Machine-learning estimates, not calculations

| crystal | theory | remark | work of interfacial separation [J m⁻²] |
|---|---|---|---|
| Fddd TiGe2(111) on Fm-3m YH2(111) | ML-estimated r2SCAN+rVV10 | - | 1.81 |
| I4/mmm In(110) on P63/mmc Zn(0001) | ML-estimated r2SCAN+rVV10 | - | 0.97 |
| P6_3/mmc MnSb(10-10)/I4_1/a BaMoO4(001) | ML-estimated r2SCAN+rVV10 | this method failed a lab check: work of separation | 0.36 |
| P6_3/mmc Mg(10-11)/R3m InSe(0001) | ML-estimated r2SCAN+rVV10 | this method failed a lab check: work of separation | 0.38 |
| Pm-3m FeCo(110)/P-3m1 SrZn2As2(10-11) | ML-estimated r2SCAN+rVV10 | this method failed a lab check: work of separation | 1.69 |
| Pm-3m SmRh(110)/I4/mmm In(101) | ML-estimated r2SCAN+rVV10 | - | 1.98 |
| P4/mbm Nb3B2(110) on P-6m2 WN(0001) | ML-estimated r2SCAN+rVV10 | - | 6.25 |
| Cmcm CrB(010) on Fm-3m Pt(100) | ML-estimated r2SCAN+rVV10 | - | 6.44 |
| Pnnm Pd2B(010)/I4_1md NbAs(001) | ML-estimated r2SCAN+rVV10 | - | 3.49 |
| Pm-3m ScPt3(100)/Pm-3m TbMg(100) | ML-estimated r2SCAN+rVV10 | - | 4.6 |
| P6_3mc CdS(0001)A/R3m InSe(0001) | ML-estimated r2SCAN+rVV10 | - | 0.28 |
| P4/mmm FePt(001)/Pa-3 MgTe2(100) | ML-estimated r2SCAN+rVV10 | this method failed a lab check: work of separation | 2.16 |
| Fd-3m YPt2(110)/F-43m GaN(110) | ML-estimated r2SCAN+rVV10 | this method failed a lab check: work of separation | 2.61 |
| I4/mcm Mo2B(211)/P4/mmm CuAu(101) | ML-estimated r2SCAN+rVV10 | - | 3.35 |
| P6_3/mmc Sc2O2S(0001)/Immm CsS(010) | ML-estimated r2SCAN+rVV10 | - | 0.33 |
| Fd-3m LaRh2(100)/I-42d CdSnAs2(100) | ML-estimated r2SCAN+rVV10 | this method failed a lab check: work of separation | 2.29 |